Surrogate-model predictions

crystal	space group	case	functional	remark	result
polar orthorhombic HfO₂	#29	nickel–nitrogen defect pair (Ni_{Hf}–N_{O})	ML-estimated HSE06	-	binding energy (positive if they attract) (N_O(+3) + Ni_Hf(-1) → N_O–Ni_Hf(+2)) 3.1 eV
baddeleyite (O₂Zr)	-	oxygen–cobalt defect pair (Oᵢ–Coᵢ)	surrogate HSE06	-	binding energy (positive if they attract) (Co_i(0) + O_i(-2) → Co_i–O_i(-2)) 0.33 eV
cubic AsGa	-	tin–hafnium defect pair (Sn_{Ga}–Hf_{Ga})	ML-estimated HSE06	-	binding energy (positive if they attract) (Hf_Ga(+1) + Sn_Ga(+1) + 2 e⁻ → Hf_Ga–Sn_Ga(0)) -0.26 eV
bixbyite In₂O₃	#206	hafnium–iron defect pair (Hf_{In}–Fe_{In})	ML-estimated HSE06	-	binding energy (positive if they attract) (Fe_In(-1) + Hf_In(+1) → Fe_In–Hf_In(0)) 0.5 eV
monoclinic Ga₂O₃	#12	migration of the boron interstitial, β-phase, charge state +1	estimated HSE06	-	migration barrier 1.3 eV
hexagonal GaN	-	lutetium–boron defect pair (Lu_{Ga}–B_{Ga})	surrogate HSE06	shallow levels aren't counted	transition level above valence band (+1/0) 0.31 eV
α-Al2O3	R-3c	Y on Al's site next to interstitial K	ML-estimated HSE06	shallow levels aren't counted	transition level above valence band (+1/-1) 7.43 eV
HfZrO4	Pc	Mn on Zr's site next to a vacancy of Zr, an ordered alloy	estimated HSE06	shallow levels aren't counted	transition level above valence band (-4/-5) 2.61 eV
4H-CSi	-	carbon–lanthanum defect pair (Cᵢ–La_{Si})	ML-predicted HSE06	-	binding energy (positive if they attract) (Fermi level at the valence band's top) 1.31 eV
2H-MoS2	P63/mmc	Sn on Mo's site next to a vacancy of Mo	ML-HSE06	-	binding energy (positive if they attract) (between neutral defects) 0.99 eV
tetragonal OSn	-	copper–chlorine defect pair (Cuᵢ–Clᵢ)	ML-estimated HSE06	-	binding energy (positive if they attract) (Cl_i(-1) + Cu_i(+1) → Cl_i–Cu_i(0)) 0.62 eV
Si-I	-	lithium–iron defect pair (Liᵢ–Feᵢ)	ML-predicted HSE06	shallow levels aren't counted	transition level above valence band (+2/+1) 0.31 eV